Cs<sub>3</sub>TcF<sub>7</sub> [P4/mbm, tetragonal] by ML-HSE06 → estimated band gap 4.3 eV
junction between InGaAs (In content 81.25%) and In<sub>0.3125</sub>Al<sub>0.375</sub>Ga<sub>0.3125</sub>As<sub>0.6875</sub>P<sub>0.3125</sub> grown on InP(001) by ML-HSE06 with spin–orbit coupling (remark: this method failed a lab check) → hole barrier from the first layer into the second 0.3 eV
junction between In<sub>0.3125</sub>Ga<sub>0.6875</sub>As<sub>0.75</sub>Sb<sub>0.25</sub> and ZnSSe (Se content 37.5%) grown on InP(001) by ML-HSE06 with spin–orbit coupling (remark: this method failed a lab check) → hole barrier from the first layer into the second 1.2 eV
fcc elemental tin, palladium dissolved at low concentration by ML-r2SCAN → heat of solution from its element -0.4 eV
BaF<sub>2</sub>(111) (fluorite type)/Sc(0001) interface by ML-r2SCAN+rVV10 (remark: this method failed a lab check) → work of separation 0.8 J/m²
NaCa<sub>2</sub>Pa<sub>4</sub>BiS<sub>2</sub>Cl<sub>24</sub> [P2/m, monoclinic] by ML-r2SCAN+rVV10 → formation energy -2.1 eV per atom
junction between InGaAs (In content 25%) and AlP grown on Ge(110) by ML-HSE06 with spin–orbit coupling (remark: this method failed a lab check) → electron barrier from the first layer into the second 0.0 eV
junction between Sr<sub>0.5</sub>Pb<sub>0.5</sub>SnO<sub>3</sub> and K<sub>0.5</sub>Na<sub>0.5</sub>NbO<sub>3</sub> grown on LaScO<sub>3</sub>(001) by an ML model of a dielectric-dependent hybrid with spin–orbit coupling (remark: this method failed a lab check) → electron barrier from the first layer into the second -0.7 eV
Ga<sub>3</sub>Mg on amorphous Al<sub>2</sub>O<sub>3</sub> by ML-r2SCAN (remark: a learned potential made the glass; this method failed a lab check) → effective work function 3.6 eV
BaCuPrTe<sub>2</sub>Se [Cmcm, orthorhombic], Sb<sub>Te</sub> by ML-HSE06 (remark: further charges may be stable; 4f levels left out) → transition level above valence band (0/-1) 0.4 eV
MoSi<sub>2</sub>(110)–1L HfSe<sub>2</sub> interface by ML-r2SCAN+rVV10 → unrelaxed work of separation 0.7 J/m²
junction between HgZnTe (Hg content 62.5%) and HgCdTe (Hg content 62.5%) grown on CdTe(001) by ML-HSE06 with spin–orbit coupling (remark: this method failed a lab check) → electron barrier from the first layer into the second -0.1 eV
NaCl(001) (rock salt type)/Pd(111) interface by ML-r2SCAN+rVV10 with HSE06 band edges → electron barrier 3.2 eV
junction between InAsP (P content 12.5%) and In<sub>0.8125</sub>Al<sub>0.1875</sub>As<sub>0.125</sub>P<sub>0.5625</sub>Sb<sub>0.3125</sub> grown on GaSb(001) by ML-HSE06 with spin–orbit coupling (remark: this method failed a lab check) → hole barrier from the first layer into the second -0.1 eV
amorphous (Y<sub>2</sub>O<sub>3</sub>)<sub>0.289</sub>(ZnO)<sub>0.443</sub>(SiO<sub>2</sub>)<sub>0.215</sub>(Ta<sub>2</sub>O<sub>5</sub>)<sub>0.054</sub> by ML-r2SCAN (remark: a learned potential made the glass) → static dielectric constant 15
Sr2ZnSbN [P4/mmm] by ML-r2SCAN → formation energy -0.8 eV per atom